Estimated by a model fitted to DFT

compound  method  remark  work of separation [J m⁻²]
hexagonal CdSe(10-10)/Ag2BaSnS4(001) junction  ML-predicted r²SCAN+rVV10  -  0.47
rock salt-type NaF(110) covered by Sb(0001)  ML-predicted r²SCAN+rVV10  this method failed a lab check: a work of adhesion's change between two substrates  0.2
V3Ge(111)/MoSe2(0001) junction  ML-predicted r²SCAN+rVV10  this method failed a lab check: work of separation  1.44
NiAs(10-10)/TmNiSb(110) junction  ML-predicted r²SCAN+rVV10  this method failed a lab check: work of separation  1.92
P63/mmc AlTi4N3(0001) on Cmcm CaPtO3(110)  ML-predicted r²SCAN+rVV10  this method failed a lab check: work of separation  7.15
Al(111)/Rb2Se(111) junction  ML-predicted r²SCAN+rVV10  this method failed a lab check: work of separation  0.27
TiSi2(010) [Cmcm]/DyH2(110) junction  ML-predicted r²SCAN+rVV10  -  2.27
P63/mmc BN(0001) on Fm-3m AgBr(100)  ML-predicted r²SCAN+rVV10  -  0.34
C40-type TaSi2(10−11) covered by Co(0001)  ML-predicted r²SCAN+rVV10  this method has passed no lab check, and failed one on pairs that react  3.91
CuAl(10-1)/BaMg2Sb2(0001) junction  ML-predicted r²SCAN+rVV10  this method failed a lab check: work of separation  1.55
MgH2(101)/Ge(111) junction  ML-predicted r²SCAN+rVV10  -  1.06
Pm-3m YMg(110) on Pm-3m VTc(111)  ML-predicted r²SCAN+rVV10  -  3.3
P6/mmm YB2(10-11) on R-3m HgIn(10-14)  ML-predicted r²SCAN+rVV10  -  1.86
Ti5Se4(100)/Ru(10-11) junction  ML-predicted r²SCAN+rVV10  -  2.39
Fd-3m ZrW2(110) on Fm-3m Th(111)  ML-predicted r²SCAN+rVV10  -  3.53
AlSb(111)A/RbTbSe2(0001) junction  ML-predicted r²SCAN+rVV10  -  0.33